Predictions of a model fitted to DFT for materials that may not exist (not first-principles results)

* bixbyite-type bismuth oxide, O vacancy diffusion, ion charge: -2, path: the easiest: ML-r²SCAN on a learned potential's paths migration energy 0.7 eV
* Ag2TaSbO6 (space group R3): ML-HSE06 estimated energy band gap 2.8 eV
* PdSeI (space group P4_2/mmc): ML-r2SCAN room-temperature resistivity 53 micro-ohm cm
* P6/mmm TaB2(0001)/R-3m Sr3V2O8(0001) interface: ML-r²SCAN+rVV10 with HSE06 band edges (remark: this method failed a lab check) n-type barrier height 0.5 eV
* LaInSe2 (space group R-3m): ML-r²SCAN+rVV10 shear modulus of elasticity 20 GPa
* NaNiCoO4 (space group C2/m), 300 K: ML-r²SCAN+U isotope-pure lattice thermal conductivity (LTC) 28 W m-1 K-1
* MgTi3Co4 (space group Im-3m), (211) slab: ML-r2SCAN E_surf 2.5 J/m^2
* Y2Zr3Sc4Se10S5 (space group P-1): ML-r2SCAN shear modulus of elasticity 26 GPa